## Cd0.8125Mg0.1875S0.375Se0.625/AlAsSb (62.5% Sb) on a (110) InP substrate
ML-HSE06 + SOC results
remark: this method failed a lab check
barrier height for electrons going from Cd0.8125Mg0.1875S0.375Se0.625 to AlAs0.375Sb0.625: 0.8 eV

## InAlSb (25% In)/GaSb on a (001) InAs0.8125Sb0.1875 substrate
ML-HSE06 + SOC results
remark: this method failed a lab check
barrier height for electrons going from In0.25Al0.75Sb to GaSb: -0.6 eV

## In0.0625Al0.625Ga0.3125N/Al0.0625Ga0.9375N on GaN(0001)
ML-HSE06 + SOC results
remark: this method failed a lab check
barrier height for electrons going from In0.0625Al0.625Ga0.3125N to Al0.0625Ga0.9375N: -0.5 eV

## ZnSe0.8125Te0.1875/GaP on InP(001)
ML-HSE06 + SOC results
remark: this method failed a lab check
barrier height for electrons going from ZnSe0.8125Te0.1875 to GaP: -0.2 eV

## InGaAs (93.75% In)/Al0.625Ga0.375P0.0625Sb0.9375 on a (001) GaAs substrate
ML-HSE06 + SOC results
remark: this method failed a lab check
barrier height for electrons going from In0.9375Ga0.0625As to Al0.625Ga0.375P0.0625Sb0.9375: 0.7 eV

## SiGe (96.875% Ge)/Zn0.8125Cd0.1875S0.5625Te0.4375 on a (001) In0.425Ga0.575As substrate
ML-HSE06 + SOC results
remark: this method failed a lab check
barrier height for electrons going from Si0.03125Ge0.96875 to Zn0.8125Cd0.1875S0.5625Te0.4375: 0.5 eV

## InGaP (18.75% In)/AlGaAs (43.75% Al) on a (001) GaAs substrate
ML-HSE06 + SOC results
remark: this method failed a lab check
barrier height for electrons going from In0.1875Ga0.8125P to Al0.4375Ga0.5625As: 0.2 eV

## InGaP (31.25% In)/AlAsSb (37.5% Sb) on a (001) AlAs0.75Sb0.25 substrate
ML-HSE06 + SOC results
remark: this method failed a lab check
barrier height for electrons going from In0.3125Ga0.6875P to AlAs0.625Sb0.375: 0.2 eV

## In0.1875Al0.375Ga0.4375N/AlGaN (37.5% Al) on a (0001) In0.125Al0.75Ga0.125N substrate
ML-HSE06 + SOC results
remark: this method failed a lab check
barrier height for electrons going from In0.1875Al0.375Ga0.4375N to Al0.375Ga0.625N: 0.6 eV

## In0.75Ga0.25As0.4375P0.5625/In0.25Al0.125Ga0.625As0.125Sb0.875 on Al0.5Ga0.5Sb(001)
ML-HSE06 + SOC results
remark: this method failed a lab check
barrier height for electrons going from In0.75Ga0.25As0.4375P0.5625 to In0.25Al0.125Ga0.625As0.125Sb0.875: 0.5 eV

## Si0.125Ge0.8125Sn0.0625/SiGe (28.125% Ge) on a (001) Si substrate
ML-HSE06 + SOC results
remark: this method failed a lab check
barrier height for electrons going from Si0.125Ge0.8125Sn0.0625 to Si0.71875Ge0.28125: -0.2 eV

## Cd0.0625Mg0.9375S0.125Te0.875/HgCdTe (50% Hg) on a (110) CdS0.375Te0.625 substrate
ML-HSE06 + SOC results
remark: this method failed a lab check
barrier height for electrons going from Cd0.0625Mg0.9375S0.125Te0.875 to Hg0.5Cd0.5Te: -1.3 eV

## Al0.3125Ga0.6875N/In0.1875Al0.1875Ga0.625N on AlN(10−10)
ML-HSE06 + SOC results
remark: this method failed a lab check
barrier height for electrons going from Al0.3125Ga0.6875N to In0.1875Al0.1875Ga0.625N: -0.7 eV

## Zn0.8125Mg0.1875S0.0625Se0.9375/SiGe (84.375% Ge) on a (110) Ge substrate
ML-HSE06 + SOC results
remark: this method failed a lab check
barrier height for electrons going from Zn0.8125Mg0.1875S0.0625Se0.9375 to Si0.15625Ge0.84375: -0.1 eV

## InAlN (25% In)/AlGaN (56.25% Al) on a (0001) ZnO substrate
ML-HSE06 + SOC results
remark: this method failed a lab check
barrier height for electrons going from In0.25Al0.75N to Al0.5625Ga0.4375N: 0.5 eV

## Si0.78125Ge0.125Sn0.09375/SiGe (46.875% Ge) on a (001) Si0.09375Ge0.90625 substrate
ML-HSE06 + SOC results
remark: this method failed a lab check
barrier height for electrons going from Si0.78125Ge0.125Sn0.09375 to Si0.53125Ge0.46875: 0.1 eV

## In0.1875Al0.75Ga0.0625As0.375P0.625/InAlAs (93.75% In) on a (001) InP substrate
ML-HSE06 + SOC results
remark: this method failed a lab check
barrier height for electrons going from In0.1875Al0.75Ga0.0625As0.375P0.625 to In0.9375Al0.0625As: -0.6 eV

## GaAsSb (50% Sb)/AlAsP (43.75% P) on a (001) GaAs substrate
ML-HSE06 + SOC results
remark: this method failed a lab check
barrier height for electrons going from GaAs0.5Sb0.5 to AlAs0.5625P0.4375: -0.3 eV

## SiSn (21.875% Sn)/SiGe (56.25% Ge) on a (001) Si0.03Ge0.97 substrate
ML-HSE06 + SOC results
remark: this method failed a lab check
barrier height for electrons going from Si0.78125Sn0.21875 to Si0.4375Ge0.5625: 0.1 eV

## In0.1875Al0.8125As0.6875P0.3125/In0.25Al0.625Ga0.125As0.375Sb0.625 on a (001) InP substrate
ML-HSE06 + SOC results
remark: this method failed a lab check
barrier height for electrons going from In0.1875Al0.8125As0.6875P0.3125 to In0.25Al0.625Ga0.125As0.375Sb0.625: 0.4 eV

## Si0.125Ge0.875/Si0.875Ge0.125 on Si(110)
ML-HSE06 + SOC results
remark: this method failed a lab check
barrier height for electrons going from Si0.125Ge0.875 to Si0.875Ge0.125: -0.1 eV

## AlGaSb (37.5% Al)/In0.375Al0.5625Ga0.0625As on a (110) Al0.0625Ga0.9375Sb substrate
ML-HSE06 + SOC results
remark: this method failed a lab check
barrier height for electrons going from Al0.375Ga0.625Sb to In0.375Al0.5625Ga0.0625As: -0.8 eV

## AlAs/ZnS0.5Se0.3125Te0.1875 on a (001) In0.125Ga0.875As substrate
ML-HSE06 + SOC results
remark: this method failed a lab check
barrier height for electrons going from AlAs to ZnS0.5Se0.3125Te0.1875: -0.1 eV

## AlN/InGaN (12.5% In) on a (0001) ZnO substrate
ML-HSE06 + SOC results
remark: this method failed a lab check
barrier height for electrons going from AlN to In0.125Ga0.875N: -1.6 eV